Estimates, from a fitted model

For each compound: ML-estimated modulus of compression [GPa]; ML-estimated Debye temperature [K]; ML-estimated thermal conductivity [W/m·K]; ML-estimated coefficient of linear thermal expansion [10⁻⁶/K]
Mg0.96Mn0.04O2H2 is 41.3 570 12.9 14.7
Ni5Tl4 is 97 215 14.2 17.5
Sn₃B is 68 223 25.1 14.5
La₃CrIn₃BrO₁₀ is 137 364 1.97 10.9
SmFe₂Sb₂ is 71 239 5.6 16.0
Sm₃Fe₅CuO₁₃ is 160 466 3.63 8.7
Cd₀.₉₄Al₀.₀₆O is 140 325 5.2 11.8
K0.2Ca0.8 is 13.0 189 68 29.9
Y2N3 is 141 482 5.8 9.9
SrYbGe₄N₇ is 148 491 7.4 5.9
TlCr is 61 196 8.8 19.1
B₄AsF₉ is 7.9 191 1.95 28.3
LaGa is 54 248 6.2 12.7
Dy₂Zr₂O₇ is 169 517 1.94 8.7
Co2Hg2H2P2O11 is 84 322 1.79 11.1
Cd₃Se₂Cl₂ is 35.8 172 0.87 18.0
Ho₂Zr₄N₆C is 209 570 13.5 7.4
Lu0.92Gd0.08Rh2B2C is 213 344 18.1 6.5
RbSb₃ is 14.0 137 0.98 27.8
Li2SiH6 is 24.5 591 3.50 23.0
CrO is 150 513 15.2 8.6
CdO₂ is 131 370 5.7 11.5
Na₂TeBr₆ is 15.5 141 0.496 36.2
In₂Fe₃S₂ is 66 272 1.87 16.6